Estimated by a model fitted to DFT

formula & method & remark & work of separation [J/m²] \\
\hline
ZrIr3 (100) [Pm-3m]/ZnP2 (001) [P43212] & ML-estimated r²SCAN+rVV10 & this method failed a lab check: work of separation & 3.27 \\
ScB12 (111) [Fm-3m]/SrPd5 (11-21) [P6/mmm] & ML-estimated r²SCAN+rVV10 & - & 3.57 \\
Li (100) [Im-3m]/LaVO4 (001) [P21/c] & ML-estimated r²SCAN+rVV10 & this method failed a lab check: work of separation & 1.44 \\
NdOCl (001) [P4/nmm]/MgO (100) [Fm-3m] & ML-estimated r²SCAN+rVV10 & - & 0.36 \\
TbAs (100) [Fm-3m]/C (0001) [P63/mmc] & ML-estimated r²SCAN+rVV10 & - & 0.15 \\
Ta2Si (211) [I4/mcm]/TiB2 (0001) [P6/mmm] & ML-estimated r²SCAN+rVV10 & - & 5.15 \\
R-3m RbHoS2(0001) on I4/mmm Ba2ZnN2(110) & ML-estimated r²SCAN+rVV10 & - & 0.31 \\
Co (0001) [P63/mmc]/BaNbO3 (111) [Pm-3m] & ML-estimated r²SCAN+rVV10 & - & 3.18 \\
SiTe2 (0001) [P-3m1]/Cs2GeF6 (111) [Fm-3m] & ML-estimated r²SCAN+rVV10 & this method failed a lab check: work of separation & 0.16 \\
P63/mmc K3Sb(0001) on I4/mcm BaTe2(101) & ML-estimated r²SCAN+rVV10 & - & 0.75 \\
BeO (11−20) (wurtzite structure)/Ag (111) interface & ML-estimated r²SCAN+rVV10 & this method failed a lab check: a work of adhesion's change between two substrates & 0.51 \\
R-3m Ti8C5(01-12) on F-43m TiNiSn(110) & ML-estimated r²SCAN+rVV10 & this method failed a lab check: work of separation & 3.43 \\
PtS (101) [P42/mmc]/LaNbO4 (110) [C2/c] & ML-estimated r²SCAN+rVV10 & - & 0.7 \\
Co2Al9 (101) [P21/c]/Ag2F (01-11) [P-3m1] & ML-estimated r²SCAN+rVV10 & - & 2.25 \\
AuSn4 (001) [Ccce]/Cr2AlC (0001) [P63/mmc] & ML-estimated r²SCAN+rVV10 & - & 2.89 \\
YB12 (110) [Fm-3m]/Cs2PtCl6 (110) [Fm-3m] & ML-estimated r²SCAN+rVV10 & this method failed a lab check: work of separation & 1.31 \\
Re(0001) on HfSi2(101) (C49 structure) & ML-estimated r²SCAN+rVV10 & this method has passed no lab check, and failed one on pairs that react & 3.72 \\
PbS (100) [Fm-3m]/CaF2 (110) [Fm-3m] & ML-estimated r²SCAN+rVV10 & - & 0.44 \\
HfMo2 (110) [Fd-3m]/Ba2ZnBi2 (010) [Ibam] & ML-estimated r²SCAN+rVV10 & this method failed a lab check: work of separation & 1.51 \\
Sn (100) [I41/amd]/Na2O (111) [Fm-3m] & ML-estimated r²SCAN+rVV10 & this method failed a lab check: work of separation & 0.44 \\
Mo2N (001) [I41/amd]/YCu5 (0001) [P6/mmm] & ML-estimated r²SCAN+rVV10 & - & 3.21 \\
Pmn21 TaIrTe4(001) on Cmcm Zr3AlN(001) & ML-estimated r²SCAN+rVV10 & - & 1.49 \\
Rh (111) [Fm-3m]/MnIr (101) [P4/mmm] & ML-estimated r²SCAN+rVV10 & - & 5.22 \\
Rb2S (110) [Fm-3m]/Cu3NbSe4 (110) [P-43m] & ML-estimated r²SCAN+rVV10 & - & 1.16 \\